Estimates, from a fitted model

# ML-estimated formation enthalpy [eV per atom]; ML-estimated highest zone-centre phonon frequency [cm⁻¹]; ML-estimated Debye temperature [K]; ML-estimated volume per atom [Å³]; ML-estimated indentation hardness [GPa]
Ca2TiO4, -3.43 690 612 12.30 7.0
AgSe, -0.10 200 152 22.7 0.50
ZnIn, -0.04 130 166 20.3 0.52
Br2MnO8, -0.25 950 255 15.30 2.2
Sr4Ru15N29, 0.03 880 477 11.37 14
Ag2PdBr4, -0.48 240 122 26.9 0.56
SAs4, -0.07 340 193 24.0 1.0
Zn2Te3S8, -0.28 390 207 24.6 1.6
Ti5S8, -1.56 380 437 17.83 4.7
Rb6CuSi2O8, -2.24 1000 258 18.89 3.6
BiSe0.49S0.51I, -0.38 270 131 30.9 0.75
Ca0.74Sr0.26F2, -4.23 370 458 14.17 1.8
Sc5Ni3, -0.43 260 307 18.42 4.6
Hf3B2, -0.66 670 369 14.68 16
La17Si4, -0.36 190 177 32.9 1.4
Rh3Co4, 0.00 250 434 12.41 1.7
BiBSO2, -1.53 1300 239 16.65 3.0
PRuO4, -1.83 1100 498 11.18 12
TmVS4, -1.40 470 263 21.4 3.1
SnBi, -0.06 100 144 30.7 0.59
SrNi2, -0.09 230 250 17.09 3.8
TlP, 0.00 300 201 26.1 2.2
RbIBr2O2, -0.93 630 132 26.6 0.70
Na4NCl, -0.77 400 352 19.86 1.8
Pr0.99Eu0.01CoO2.985, -2.56 670 458 10.85 12
Cs6SrCd3Br14, -1.81 190 125 38.2 0.51
Sr3SiF2, -2.25 300 308 24.8 3.2
CeSn, -0.82 150 210 30.5 2.1
SrBr [C2/m], -1.87 140 169 34.1 0.67
Zn2As, -0.17 220 257 19.16 2.5
Lu15Zr2GaPt24, -1.15 230 237 18.58 6.6
Sc4H2S6O25, -2.22 1800 422 13.47 4.4